Machine-learning estimates (not simulated directly).

[ML-r2SCAN+rVV10] cubic NaZr₂S₄(310) slab (space group Fd-3m): work function = 4.1 eV
[ML-r2SCAN+rVV10 with HSE06 band edges] Mg(10-10)/ML SnS (remark: this method failed a lab check): ΦBn = 0.5 eV
[ML-r2SCAN+D4] tetragonal CuCrF₈ (space group I4/m): bulk modulus = 26 GPa
[ML-r2SCAN meta-GGA] VCr42Ni14Au7 (space group P4/mmm), (113) surface: γ_surf = 2.1 J/m^2
[ML-r2SCAN+rVV10] orthorhombic C₈H₃F₂NO(010) slab (space group P2₁2₁2₁): γ_surf = 0.1 J/m^2
[ML-vdW-DF3-opt2] monoclinic LaGeSe₄(100) slab (space group P2₁/m): work function = 5.4 eV
[ML-r2SCAN+rVV10] Bi₂O₃-MgO glass (molar ratio 39.9:60.1) (remark: a learned potential made the glass): density (d) = 6.9 g/cc
[ML-r2SCAN meta-GGA] triclinic CaAgW₂O₈ (space group P-1), neutral vacancy on the O sublattice, O-rich conditions: E_form = 1.3 eV
[ML-r2SCAN+rVV10] tetragonal ordered CaBr₁.₆Cl₀.₄ (space group P4/n), temperature: 300 K: lattice thermal conductivity κ_pure of isotopically pure material = 0.8 W/(m·K)
[ML-r2SCAN meta-GGA] triclinic Li₄Zr₅Ni₁₇O₂₈ (space group P1): effective mass of holes = 7 m0
[ML-HSE06 hybrid DFT] tetragonal Mg₆MnWO₈ (space group P4/mmm): estimated band-gap energy = 1.4 eV
[ML-r2SCAN+rVV10 with HSE06 band edges] NbP(001) [I4₁md] on top of CuScO₂(10-10) [P6₃/mmc] (remark: this method failed a lab check): ΦBn = 1.7 eV
[ML-r2SCAN+rVV10] Li4DyZnP3 (space group R3m): shear modulus μ = 55 GPa
[ML-r2SCAN meta-GGA] a-SiO₂ with an Al metal gate (remark: a learned potential made the glass): work per unit area to separate the interface without relaxation = 0.9 J/m^2
[ML-HSE06 hybrid DFT] Sr2LaSc2Ti2BO12 (space group P21): estimated band-gap energy = 4.3 eV
[ML-r2SCAN meta-GGA] Hf (space group P63/mmc), dilute Cu solute: solution energy relative to the elemental solute = 0.7 eV
[an ML model of a dielectric-dependent hybrid with spin–orbit coupling] KTaO3/AgTaO3 on La0.5Y0.5ScO3(001) (remark: this method failed a lab check): valence band lineup (first layer measured from the second layer) = -0.6 eV
[ML-r2SCAN meta-GGA] trigonal Sr₃AlHfTaO₉ (space group P3c1): shear modulus μ = 105 GPa
[ML-r2SCAN meta-GGA] monoclinic C₇H₆Cl₂N₂O (space group P2₁/c): high-frequency dielectric constant ε∞ (r2SCAN) = 3.0
[an ML model of a dielectric-dependent hybrid with spin–orbit coupling] KₓNa₁₋ₓTaO₃ (x = 0.5)/K₀.₅Na₀.₅Ta₀.₂₅Nb₀.₇₅O₃ heterojunction, (001) orientation, at the in-plane lattice constant of LaSc₀.₅In₀.₅O₃ (remark: this method failed a lab check): valence band lineup (first layer measured from the second layer) = -0.2 eV
[ML-r2SCAN meta-GGA] a-Al₂O₃ with a largely disordered ZnZr metal gate, with 2 interfacial O atoms per nm² (remark: a learned potential made the glass; this method failed a lab check): EWF = 3.7 eV
[ML-r2SCAN with HSE06 band edges] monoclinic Y₄Ga₂O₉ (space group P2₁/c), substitutional Sn impurity at the Ga site, growth conditions giving the lowest defect formation energy (remark: further charges may be stable): defect formation energy at mid-gap = 0.5 eV
[ML-r2SCAN meta-GGA] orthorhombic BeGa₄S₇ (space group Imm2): bulk modulus = 46 GPa
[ML-r2SCAN+rVV10] Co(0001)/ML MoSi₂N₄: energy per unit area to separate the interface into unrelaxed slabs = 0.5 J/m^2
[ML-r2SCAN with HSE06's shift] Sn₆₅Sb₃₀Ge₅ glass (remark: a learned potential made the glass; this method failed a lab check): estimated optical gap E_opt from Tauc extrapolation = 0.3 eV
[ML-r2SCAN+rVV10 with HSE06 band edges] CuScO₂(11-20) [P6₃/mmc]/CuBS₂(101) [I-42d] heterojunction: valence band lineup (film measured from the substrate) = -0.6 eV
[ML-r2SCAN+rVV10] KLaTe₂(01-12) [R-3m]/ZrRu(110) [Pm-3m] interface (remark: this method failed a lab check): ideal work of separation = 1.5 J/m^2
[ML-HSE06 hybrid DFT] rhombohedral BaSi(BO₃)₂ (space group R-3): estimated band-gap energy = 7.1 eV
[ML-r2SCAN+rVV10] PaICl6 (space group P-1): effective mass of holes = 5 m0
[ML-HSE06 hybrid DFT] ZrRuAuIn (space group F-43m): estimated band-gap energy = 0.0 eV
[ML-r2SCAN with HSE06 band edges] interface between ScPd₂Ga and diamond(110) (remark: this method failed a lab check): ΦBn = 4.3 eV
[ML-r2SCAN+rVV10] orthorhombic PrAuS₂(130) slab (space group Pbcm) (remark: 4f levels left out): ionization potential = 5.4 eV